interface between Os (0001) and NaCl (001) (rock salt structure) by ML-r²SCAN+rVV10 (remark: this method failed a lab check) → work of separation 0.45 J/m²
interface between Zn (0001) and B-ended TiB₂ (0001) (aluminium diboride structure) by ML-r²SCAN+rVV10 (remark: this method failed a lab check) → work of separation 2.42 J/m²
interface between Tl (0001) and TiB (101) (FeB structure) by ML-r²SCAN+rVV10 (remark: this method failed a lab check) → work of separation 1.66 J/m²
interface between NiAl (110) and Zr-ended ZrB₂ (0001) (aluminium diboride structure) by ML-r²SCAN+rVV10 (remark: this method failed a lab check) → work of separation 4.00 J/m²
Nb(110) on VB(101) (CrB structure) by ML-r²SCAN+rVV10 (remark: this method failed a lab check) → work of separation 4.76 J/m²
interface between Cr (110) and NaF (110) (rock salt structure) by ML-r²SCAN+rVV10 (remark: this method failed a lab check) → work of separation 0.88 J/m²
Re(0001) on TiSi2(111) (C54 structure) by ML-r²SCAN+rVV10 (remark: this method failed a lab check) → work of separation 4.11 J/m²
interface between NiAl (110) and B-ended AlB₂ (101̄4) (aluminium diboride structure) by ML-r²SCAN+rVV10 (remark: this method failed a lab check) → work of separation 2.65 J/m²
interface between Ta (110) and TaN-ended TaN (112̄1) (ε-TaN structure) by ML-r²SCAN+rVV10 (remark: this method failed a lab check) → work of separation 3.96 J/m²
Zn(0001) on GaN(11−20) (wurtzite structure) by ML-r²SCAN+rVV10 (remark: this method failed a lab check) → work of separation 1.16 J/m²
interface between Cu₃Au (111) and TiSi (110) (FeB structure) by ML-r²SCAN+rVV10 (remark: this method failed a lab check) → work of separation 2.66 J/m²
interface between Rh (111) and B-ended Mo₂B (001) (CuAl2 structure) by ML-r²SCAN+rVV10 (remark: this method failed a lab check) → work of separation 5.03 J/m²
interface between Ni (111) and MoSi₂ (101) (molybdenum disilicide structure) by ML-r²SCAN+rVV10 (remark: this method failed a lab check) → work of separation 4.33 J/m²
interface between Cr (110) and CoSi (001) (FeSi structure) by ML-r²SCAN+rVV10 (remark: this method failed a lab check) → work of separation 4.06 J/m²
interface between Os (0001) and Ti-ended Ti₅Si₃ (0001) (Mn5Si3 structure) by ML-r²SCAN+rVV10 (remark: this method failed a lab check) → work of separation 4.56 J/m²
interface between Pb (001) and Zr-ended Zr₂SnC (0001) (211 MAX structure) by ML-r²SCAN+rVV10 (remark: this method failed a lab check) → work of separation 2.57 J/m²